In0.8125Ga0.1875As0.0625P0.9375/Al0.6875Ga0.3125As0.5Sb0.5 on InAs(001) was studied in ML-HSE06 + SOC (remark: this method failed a lab check), where its electron barrier from the first layer into the second equals 0.7 eV.

Within ML-HSE06 + SOC, GaP/In$_{0.5}$Al$_{0.3125}$Ga$_{0.1875}$P (substrate: GaAs(001)) (remark: this method failed a lab check) is found to have an electron barrier from the first layer into the second of 0.2 eV.

Within ML-HSE06 + SOC, Sn$_{0.0625}$Ge$_{0.9375}$/Ge$_{0.59375}$Si$_{0.40625}$ (substrate: Si$_{0.71875}$Ge$_{0.28125}$(001)) (remark: this method failed a lab check) is found to have an electron barrier from the first layer into the second of -0.1 eV.

Within ML-HSE06 + SOC, Cd$_{0.8125}$Zn$_{0.1875}$Se/MgS (substrate: Zn$_{0.125}$Cd$_{0.875}$Se(001)) (remark: this method failed a lab check) is found to have an electron barrier from the first layer into the second of 1.4 eV.